Task: estimate the ML-r2SCAN result for KBi₈AlPb₃Ta₈O₄₀ (No. 2).
Answer: modulus of rigidity (G) 57 GPa

Q: What does ML-r2SCAN give for In₈Ga₈Te₇N (No. 162)?
A: The modulus of rigidity (G) is 15.3 GPa.

Q: What does ML-r2SCAN give for Sr₂Ni₂Nb₃ (No. 12)?
A: The modulus of rigidity (G) is 28.1 GPa.

Task: estimate the ML-r2SCAN result for NaHS (No. 194).
Answer: modulus of rigidity (G) 12.8 GPa

Task: estimate the ML-r2SCAN result for Li₂BaW₂O₈ (No. 15).
Answer: modulus of rigidity (G) 16.0 GPa

Task: estimate the ML-r2SCAN+rVV10 result for Ba₃Sr₆CuNi₂O₃ (No. 11).
Answer: modulus of rigidity (G) 13.7 GPa

Task: estimate the ML-r2SCAN result for ordered Sr₂Hf₀.₅Ti₀.₅GeO₆ (No. 154).
Answer: modulus of rigidity (G) 107 GPa

Task: estimate the ML-r2SCAN result for CsHf19C14 (I4/m).
Answer: modulus of rigidity (G) 105 GPa

Q: What does ML-r2SCAN give for Ba₅P₆ (No. 166)?
A: The modulus of rigidity (G) is 23.1 GPa.

Task: estimate the ML-r2SCAN result for LaScZnGa (No. 216).
Answer: modulus of rigidity (G) 32.8 GPa

Q: What does ML-r2SCAN give for Rh2WGa (P4/mmm)?
A: The modulus of rigidity (G) is 131 GPa.

Q: What does ML-r2SCAN give for Y₂PtSn₂ (No. 12)?
A: The modulus of rigidity (G) is 41.1 GPa.

Task: estimate the ML-r2SCAN+rVV10 result for ZnGa₂GeP₄ (No. 82).
Answer: modulus of rigidity (G) 58 GPa

Q: What does ML-r2SCAN give for TiAl2Ge (I4/mmm)?
A: The modulus of rigidity (G) is 78 GPa.

Task: estimate the ML-r2SCAN result for Bi₃CTaO₉ (No. 4).
Answer: modulus of rigidity (G) 37.1 GPa

Task: estimate the ML-r2SCAN+rVV10 result for AgLaTe₂ (No. 123).
Answer: modulus of rigidity (G) 21.6 GPa

Q: What does ML-r2SCAN+rVV10 give for Ba₂AgSb (No. 225)?
A: The modulus of rigidity (G) is 19.9 GPa.

Q: What does ML-r2SCAN give for BaY2Si2Ge4 (Pmma)?
A: The modulus of rigidity (G) is 37.5 GPa.

Task: estimate the ML-r2SCAN result for BaAuAl₃ (No. 107).
Answer: modulus of rigidity (G) 38.0 GPa

Q: What does ML-r2SCAN give for Ni₂Ta₉Se₆ (No. 2)?
A: The modulus of rigidity (G) is 46.0 GPa.

Q: What does ML-r2SCAN+U give for MgCrBO₄ (No. 62)?
A: The modulus of rigidity (G) is 115 GPa.

Task: estimate the ML-r2SCAN result for TaCo₄Au (No. 216).
Answer: modulus of rigidity (G) 78 GPa

Q: What does ML-PBEsol give for CoNi₃Ge₄ (No. 6)?
A: The modulus of rigidity (G) is 75 GPa.

Q: What does ML-r2SCAN+rVV10 give for Nb₂IrS₆ (No. 12)?
A: The modulus of rigidity (G) is 27.4 GPa.